Q: What does ML-HSE06 with spin–orbit coupling give for In0.375Al0.625P/In0.75Al0.25As0.0625P0.9375 on Al0.25Ga0.75P(001) (remark: this method failed a lab check)?
A: The CBM of In0.75Al0.25As0.0625P0.9375 relative to In0.375Al0.625P is 0.1 eV.

Task: estimate the ML-HSE06 with spin–orbit coupling result for Si0.71875Ge0.28125/Si0.5Ge0.5 on Si0.90625Ge0.09375(001) (remark: this method failed a lab check).
Answer: CBM of Si0.5Ge0.5 relative to Si0.71875Ge0.28125 0.1 eV

Task: estimate the ML-HSE06 with spin–orbit coupling result for AlAs0.3125Sb0.6875/AlAs0.4375Sb0.5625 on GaAs(001) (remark: this method failed a lab check).
Answer: CBM of AlAs0.4375Sb0.5625 relative to AlAs0.3125Sb0.6875 0.0 eV

Task: estimate the ML-HSE06 with spin–orbit coupling result for GaN/Mg0.375Zn0.625O on GaN(0001) (remark: this method failed a lab check).
Answer: CBM of Mg0.375Zn0.625O relative to GaN 0.1 eV

Task: estimate the ML-HSE06 with spin–orbit coupling result for In0.3125Ga0.6875P/In0.125Al0.875As on InP(001) (remark: this method failed a lab check).
Answer: CBM of In0.125Al0.875As relative to In0.3125Ga0.6875P 0.2 eV

Q: What does ML-HSE06 with spin–orbit coupling give for In0.4375Al0.4375Ga0.125As0.25P0.75/In0.125Al0.4375Ga0.4375Sb on InP(001) (remark: this method failed a lab check)?
A: The CBM of In0.125Al0.4375Ga0.4375Sb relative to In0.4375Al0.4375Ga0.125As0.25P0.75 is 0.2 eV.

Task: estimate the ML-HSE06 with spin–orbit coupling result for Al0.8125Ga0.1875N/Mg0.1875Zn0.8125O on Al0.1875Ga0.8125N(0001) (remark: this method failed a lab check).
Answer: CBM of Mg0.1875Zn0.8125O relative to Al0.8125Ga0.1875N -1.2 eV

Task: estimate the ML-HSE06 with spin–orbit coupling result for Si0.21875Ge0.78125/Al0.1875Ga0.8125P on Si(001) (remark: this method failed a lab check).
Answer: CBM of Al0.1875Ga0.8125P relative to Si0.21875Ge0.78125 0.1 eV

Task: estimate the ML-HSE06 with spin–orbit coupling result for Al0.375Ga0.625As0.375Sb0.625/In0.0625Al0.9375As0.8125Sb0.1875 on GaAs(110) (remark: this method failed a lab check).
Answer: CBM of In0.0625Al0.9375As0.8125Sb0.1875 relative to Al0.375Ga0.625As0.375Sb0.625 -0.1 eV

Q: What does ML-HSE06 with spin–orbit coupling give for In0.25Ga0.75As0.3125Sb0.6875/In0.3125Al0.125Ga0.5625As0.5Sb0.5 on InAs(001) (remark: this method failed a lab check)?
A: The CBM of In0.3125Al0.125Ga0.5625As0.5Sb0.5 relative to In0.25Ga0.75As0.3125Sb0.6875 is 0.0 eV.

Q: What does ML-HSE06 with spin–orbit coupling give for In0.375Al0.25Ga0.375Sb/In0.5625Al0.4375As0.75Sb0.25 on AlP(001) (remark: this method failed a lab check)?
A: The CBM of In0.5625Al0.4375As0.75Sb0.25 relative to In0.375Al0.25Ga0.375Sb is 0.0 eV.

Q: What does ML-HSE06 with spin–orbit coupling give for Al0.8125Ga0.1875Sb/In0.75Al0.25As on In0.6875Ga0.3125Sb(001) (remark: this method failed a lab check)?
A: The CBM of In0.75Al0.25As relative to Al0.8125Ga0.1875Sb is -1.1 eV.

Q: What does ML-HSE06 with spin–orbit coupling give for InP/GaAs0.1875Sb0.8125 on InP(110) (remark: this method failed a lab check)?
A: The CBM of GaAs0.1875Sb0.8125 relative to InP is 0.4 eV.

Task: estimate the ML-HSE06 with spin–orbit coupling result for Cd0.625Mg0.375S0.75Te0.25/AlAs0.5Sb0.5 on GaSb(001) (remark: this method failed a lab check).
Answer: CBM of AlAs0.5Sb0.5 relative to Cd0.625Mg0.375S0.75Te0.25 0.5 eV

Q: What does ML-HSE06 with spin–orbit coupling give for Zn0.375Cd0.625Se/Hg0.4375Zn0.25Mg0.3125Se on InP(001) (remark: this method failed a lab check)?
A: The CBM of Hg0.4375Zn0.25Mg0.3125Se relative to Zn0.375Cd0.625Se is -0.3 eV.

Task: estimate the ML-HSE06 with spin–orbit coupling result for GaAs0.9375P0.0625/AlAs0.4375Sb0.5625 on Al0.375Ga0.625P(001) (remark: this method failed a lab check).
Answer: CBM of AlAs0.4375Sb0.5625 relative to GaAs0.9375P0.0625 -0.6 eV

Task: estimate the ML-HSE06 with spin–orbit coupling result for GaAs/Al0.6875Ga0.3125Sb on InAs(110) (remark: this method failed a lab check).
Answer: CBM of Al0.6875Ga0.3125Sb relative to GaAs 1.3 eV

Q: What does ML-HSE06 with spin–orbit coupling give for In0.875Al0.125As/InAs0.5625P0.1875Sb0.25 on GaAs(001) (remark: this method failed a lab check)?
A: The CBM of InAs0.5625P0.1875Sb0.25 relative to In0.875Al0.125As is 0.0 eV.

Q: What does ML-HSE06 with spin–orbit coupling give for Mg0.1875Zn0.8125O/In0.25Al0.3125Ga0.4375N on In0.125Ga0.875N(0001) (remark: this method failed a lab check)?
A: The CBM of In0.25Al0.3125Ga0.4375N relative to Mg0.1875Zn0.8125O is -0.2 eV.

Task: estimate the ML-HSE06 with spin–orbit coupling result for GaAs0.75Sb0.25/Al0.0625Ga0.9375As0.75Sb0.25 on InP(001) (remark: this method failed a lab check).
Answer: CBM of Al0.0625Ga0.9375As0.75Sb0.25 relative to GaAs0.75Sb0.25 0.1 eV

Q: What does ML-HSE06 with spin–orbit coupling give for GaAs0.1875Sb0.8125/In0.25Al0.75As0.5Sb0.5 on GaSb(001) (remark: this method failed a lab check)?
A: The CBM of In0.25Al0.75As0.5Sb0.5 relative to GaAs0.1875Sb0.8125 is 0.5 eV.

Task: estimate the ML-HSE06 with spin–orbit coupling result for AlAs0.875P0.125/In0.875Al0.125As0.6875P0.3125 on In0.125Ga0.875As(001) (remark: this method failed a lab check).
Answer: CBM of In0.875Al0.125As0.6875P0.3125 relative to AlAs0.875P0.125 -0.4 eV

Task: estimate the ML-HSE06 with spin–orbit coupling result for MgS0.125Se0.875/Hg0.5Zn0.5S0.75Se0.25 on GaAs(001) (remark: this method failed a lab check).
Answer: CBM of Hg0.5Zn0.5S0.75Se0.25 relative to MgS0.125Se0.875 -1.4 eV

Task: estimate the ML-HSE06 with spin–orbit coupling result for Mg0.375Cd0.0625Zn0.5625O/Al0.625Ga0.375N on Al0.8125Ga0.1875N(0001) (remark: this method failed a lab check).
Answer: CBM of Al0.625Ga0.375N relative to Mg0.375Cd0.0625Zn0.5625O 0.9 eV

Q: What does ML-HSE06 with spin–orbit coupling give for Hg0.6875Zn0.1875Cd0.125Te/Hg0.4375Mg0.5625Se on ZnTe(001) (remark: this method failed a lab check)?
A: The CBM of Hg0.4375Mg0.5625Se relative to Hg0.6875Zn0.1875Cd0.125Te is 0.1 eV.

Task: estimate the ML-HSE06 with spin–orbit coupling result for Al0.375Ga0.625As0.75P0.25/GaAs on GaAs(001) (remark: this method failed a lab check).
Answer: CBM of GaAs relative to Al0.375Ga0.625As0.75P0.25 -0.3 eV

Task: estimate the ML-HSE06 with spin–orbit coupling result for In0.75Ga0.25P/In0.125Al0.3125Ga0.5625As on InP(001) (remark: this method failed a lab check).
Answer: CBM of In0.125Al0.3125Ga0.5625As relative to In0.75Ga0.25P 0.1 eV

Task: estimate the ML-HSE06 with spin–orbit coupling result for In0.3125Al0.125Ga0.5625N/ZnO on GaN(0001) (remark: this method failed a lab check).
Answer: CBM of ZnO relative to In0.3125Al0.125Ga0.5625N 0.3 eV

Task: estimate the ML-HSE06 with spin–orbit coupling result for In0.875Al0.125Sb/InSb on In0.75Al0.25Sb(110) (remark: this method failed a lab check).
Answer: CBM of InSb relative to In0.875Al0.125Sb -0.1 eV

Task: estimate the ML-HSE06 with spin–orbit coupling result for In0.625Al0.375As0.375Sb0.625/In0.625Ga0.375Sb on AlSb(110) (remark: this method failed a lab check).
Answer: CBM of In0.625Ga0.375Sb relative to In0.625Al0.375As0.375Sb0.625 0.0 eV

Task: estimate the ML-HSE06 with spin–orbit coupling result for InP/In0.125Al0.875As0.8125Sb0.1875 on InP(001) (remark: this method failed a lab check).
Answer: CBM of In0.125Al0.875As0.8125Sb0.1875 relative to InP 0.5 eV

Q: What does ML-HSE06 with spin–orbit coupling give for Si0.6875Ge0.3125/Si0.875Sb0.125 on Ge(001) (remark: this method failed a lab check)?
A: The CBM of Si0.875Sb0.125 relative to Si0.6875Ge0.3125 is 0.0 eV.